Machine-learning estimates (not calculations).

When ScRh3 on AlAs(001) is calculated with ML-r2SCAN with HSE06 band edges (remark: this method failed a lab check), the Φ_Bn is 0.72 eV.

When KSe3 [C2/m, No. 12] is calculated with ML-r2SCAN, the bulk modulus K is 15.1 GPa.

When a-Ti0.5Sc0.5O1.5N0.17 deposited on GaN is calculated with ML-r2SCAN with hybrid band edges (remark: a learned potential made the glass; this method failed a lab check), the conduction band offset (CBO, Ti0.5Sc0.5O1.5N0.17 relative to GaN) is 0.81 eV.

When the SiGe (110)/Cu2O (110) interface is calculated with ML-r2SCAN+rVV10 with HSE06 band edges, the barrier height for holes going from SiGe to Cu2O is 0.92 eV.

We ran ML-r2SCAN+rVV10 on amorphous Zn70Ga16Nb14 oxide (remark: a learned potential made the glass) and found that its Young's modulus (Y) is 91 GPa.

When the Re (0001)/antimonene monolayer contact is calculated with ML-r2SCAN+rVV10, the W_ad (unrelaxed) is 1.57 J/m2.

When a-ZrNH (atomic ratio Zr:N:H = 51:27:22, 2.744 g/cc) is calculated with ML-r2SCAN (remark: a learned potential made the glass), the ε(0) is 17.5.

When the (100) surface of ordered Mg0.25Cd0.25Hg0.5Te [C2/c, No. 15] (from the bulk band edges) is calculated with ML-HSE06, the E_vac − E_VBM is 5.61 eV.

We ran ML-r2SCAN+U and HSE06 on Na2CrH2F8 [C2/m, No. 12] and found that its electronic contribution to the dielectric constant is 2.07.

We ran ML-DD-RSH-CAM on In on Ba's site in Ba3In2O6 [I4/mmm] (remark: further charges may be stable) and found that its transition level ε(+/0) measured from the VBM is 3.13 eV.

When KIn3Te5 [C2/m, No. 12] is calculated with ML-r2SCAN, the electron effective mass is 0.43 m_e.

We ran ML-r2SCAN, quasi-harmonic to first order on Zr5Ge3Al [P6_3/mcm, No. 193] and found that its mean linear thermal expansion coefficient at 300 K from r2SCAN is 8.5 ppm/°C.